Properties predicted by machine learning:

crystal  symmetry  functional  remark  result
Mg6Rh5In  No. 71  ML-r²SCAN  -  ε″ (interband, 3 eV) 8
W(110) on GaN(11−20) (wurtzite structure)  -  ML-r²SCAN+rVV10  this method failed a lab check  Young's contact angle 105 °
AgZn12  No. 139  ML-r²SCAN  -  ε″ (interband, 0.75 eV) 94
Mg2ScPaN4  No. 10  ML-r²SCAN  -  hole DOS effective mass 1.6 m_e
antifluorite magnesium methanide  -  ML-r²SCAN  -  density-of-states mass of conduction electrons 0.7 m_e
Tl(0001) on Sc-terminated ScB2(11−21)  -  ML-r²SCAN+rVV10  this method failed a lab check  Young's contact angle 0 °
Fe2Cu4ZnBi  No. 123  ML-r²SCAN  -  largest principal value of ω_p 4.7 eV
LiSbS3O6Cl4  No. 62  ML-r²SCAN+rVV10 shifted to the HSE06 gap  -  predicted onset energy in excess of the band gap E_g 0.03 eV
RuRhZn  P4/nmm  ML-r²SCAN  -  R(450 nm) 68 %
Mn3PSe4  Pmn21  ML-r²SCAN  -  α_e 31 Å³ per formula unit
ordered Ba0.5Sr2.5As2  No. 164  ML-r²SCAN  -  phonon contribution to the Helmholtz free energy (T = 200 K) -17 meV per atom
Li8In2O7  No. 194  ML-r²SCAN  -  cohesive energy 4.1 eV/atom